cubic ordered Hg0.75Zn0.25S (space group P-43m, No. 215), La-for-Hg substitution (LaHg) / ML-DD-RSH-CAM (remark: further charges may be stable) / E_CBM - E(0/+1): 0.02 eV
CaFe2O4 (space group Cmcm), C on O's site / ML-r2SCAN with HSE06 band edges (remark: further charges may be stable) / E_CBM - E(0/+1): 1.11 eV
orthorhombic BeS2 (beryllium sulfide) (space group Imm2, No. 44), Cl-for-S substitution (ClS) / ML-HSE06 hybrid DFT (remark: further charges may be stable) / E_CBM - E(0/+1): 2.08 eV
BaYCuSe3 (space group Cmcm), Zn on Cu's site / ML-HSE06 hybrid DFT (remark: further charges may be stable) / E_CBM - E(0/+1): 0.02 eV
MgGa2SiAs4 (space group I-42m), Cr on Mg's site / ML-r2SCAN with HSE06 band edges (remark: further charges may be stable) / E_CBM - E(0/+1): 1.23 eV
tetragonal ordered MgSe0.2Te0.8 (space group I4/mmm, No. 139), Al-for-Mg substitution (AlMg) / ML-r2SCAN with HSE06 band edges (remark: further charges may be stable) / E_CBM - E(0/+1): 0.13 eV
tetragonal BaCuSeF (space group P4/nmm, No. 129), H in an interstitial position (H(i)) / ML-HSE06 hybrid DFT (remark: further charges may be stable) / E_CBM - E(0/+1): 1.57 eV
Cu3Ga3Te4Se2 (space group C2), Mn on Ga's site / ML-r2SCAN+rVV10 with HSE06 band edges (remark: further charges may be stable) / E_CBM - E(0/+1): 1.45 eV